Machine-learning estimates, not calculations

estimated r2SCAN run on Al2O3, +3 state of Br_O with a neighbouring V_O, corundum finished: activation energy for migration = 2.33 eV
ML-HSE06 run on 3C-SiC, complex of the S-on-C substitution and F occupying one C site at nearest-neighbour separation finished: binding energy when E_F lies at the conduction band's bottom = 0.86 eV
ML-r2SCAN run on bixbyite Y2O3, Ar_int carrying total charge 0 finished: long-range migration barrier = 1.01 eV
surrogate HSE06 run on hexagonal GaN, nearest-neighbor pair of interstitial O and an extra, interstitial N atom finished: charge-conserving binding energy for N_i(0) + O_i(0) → N_i–O_i(0) = 1.19 eV
ML-predicted r2SCAN run on ZnTe (F-43m), interstitial Mo, q = +1, zinc-blende finished: hopping barrier for long-range diffusion = 0.93 eV
estimated HSE06 run on c-Si, complex of Ag in place of one Si atom and substitutional Sn on the Si sublattice finished: binding energy (positive if they attract) (Ag_Si(0) + Sn_Si(0) → Ag_Si–Sn_Si(0)) = 0.29 eV
ML-predicted HSE06 run on wurtzite AlN, Zr_Al substitution beside scandium at an aluminum site (remark: shallow levels aren't counted) finished: energy of the +1/0 transition below the conduction band bottom = 1.34 eV
estimated HSE06 run on HfZrO4 (Pc), N_i defect in the first coordination shell of the Li_Hf substitutional defect, an ordered alloy (remark: shallow levels aren't counted) finished: transition level above valence band (-2/-4) = 3.42 eV
surrogate HSE06 run on bulk 2H-WS2, substitutional Re on the W site paired with substitutional B on the W site at nearest-neighbour distance finished: energy lowering upon pairing, B_W(-2) + Re_W(0) → B_W–Re_W(-2) = 1.09 eV
ML-HSE06 run on monoclinic HfO2 (P21/c), C on O's site next to Cu on Hf's site finished: binding energy of the complex formed via C_O(0) + Cu_Hf(-2) → C_O–Cu_Hf(-2) = 2.41 eV
ML-predicted HSE06 run on hexagonal La2O3 (P-3m1), substitutional N on the O site adjacent to a single N interstitial finished: neutral complex dissociation energy = 1.33 eV
ML-predicted HSE06 run on wurtzite ZnO, Sn_Zn-Cr_i complex (remark: shallow levels aren't counted) finished: transition level above valence band (+3/+2) = 1.15 eV
surrogate HSE06 run on Sc2O3 (Ia-3), interstitial Ni diffusion, bixbyite, charge +1 finished: migration barrier = 1.21 eV
surrogate r2SCAN run on SiO2, interstitial H, q = +1, α-quartz finished: migration energy = 0.49 eV
estimated HSE06 run on rhombohedral LaAlO3, Si_La substitutional defect next to the W-on-Al substitution (remark: shallow levels aren't counted) finished: thermodynamic charge transition level (+1/0) from the valence band = 4.28 eV
ML-predicted HSE06 run on CuAu-I ordered InGaAs2 (P-4m2), Zr replacing an In atom beside O at an As site, an ordered alloy finished: defect-pair binding energy for O_As(+1) + Zr_In(+1) → O_As–Zr_In(+2) = -0.1 eV
ML-estimated r2SCAN run on AlAs (F-43m), -1 state of the P interstitial, zinc-blende finished: migration energy = 0.95 eV
ML-predicted HSE run on argutite (GeO2), complex formed by an Al atom occupying a Ge lattice site and an interstitial vanadium atom (remark: shallow levels aren't counted) finished: donor ionization energy (+/0) = 0.46 eV
estimated HSE06 run on monoclinic Ga2O3, Cl at a site normally held by O and a single Ni interstitial on neighbouring sites finished: charge-neutral pair binding energy = 0.08 eV
ML-r2SCAN run on TiN (Fm-3m), Na on the Ti site paired with a Ti vacancy, rock-salt finished: migration energy = 3.35 eV
ML-predicted HSE06 run on cubic GaAs, Ba on Ga's site next to a vacancy of As (remark: shallow levels aren't counted) finished: ε(0/-2) − E_V = 1.12 eV
ML-HSE06 run on ZnSe (F-43m), substitutional P on the Se sublattice diffusing with a Se vacancy in the 0 charge state, zinc-blende finished: kinetic barrier to long-range diffusion = 2.06 eV
surrogate r2SCAN run on LiTaO3 (R3c), W interstitial [+2], rhombohedral finished: kinetic barrier to long-range diffusion = 1.98 eV
ML-r2SCAN run on C54 TiSi2, vacancy-assisted Sn on Si sites (with V_Si) finished: diffusion barrier = 1.06 eV
estimated HSE06 run on zinc-blende InP (F-43m), Cl on P's site next to Mg on In's site finished: reaction energy gain for Cl_P(+2) + Mg_In(-1) → Cl_P–Mg_In(+1) = 1.02 eV
surrogate HSE06 run on Si2N2O (Cmc21), Te_N substitutional defect adjacent to one Zr atom in place of a host Si atom (remark: shallow levels aren't counted) finished: E_C − ε(+2/+1) = 5.89 eV
ML-estimated r2SCAN run on Ge (Fd-3m), magnesium migration by the interstitial mechanism, diamond-cubic, charge 0 finished: activation energy for migration = 1.17 eV
ML-HSE06 run on InGaZnO4 (P2/m), Zn substituting for Ga immediately neighbouring the I_O substitutional defect, an ordered alloy finished: binding energy, neutral complex from neutral partners = 3.2 eV
estimated HSE06 run on tetragonal rutile SnO2, substitutional Hf on the Sn site in the first coordination shell of the N interstitial finished: binding energy (attraction positive) for Hf_Sn(0) + N_i(+2) → Hf_Sn–N_i(+2) = 0.44 eV
ML-HSE06 run on HfSiO4 (I41/amd), complex of B on the Hf site and Ta replacing a Si atom finished: stabilization energy of the pair in B_Hf(-1) + Ta_Si(-1) → B_Hf–Ta_Si(-2) = 1.64 eV
estimated HSE06 run on fluorite CaF2, nearest-neighbor pair of N replacing a F atom and a Li atom occupying a Ca site (remark: shallow levels aren't counted) finished: transition level above valence band (+3/+2) = 0.72 eV
surrogate HSE06 run on zircon (ZrSiO4), P occupying one Si site and Mo substituting for Si side by side (remark: shallow levels aren't counted) finished: energy of the -2/-3 transition above the valence band top = 6.35 eV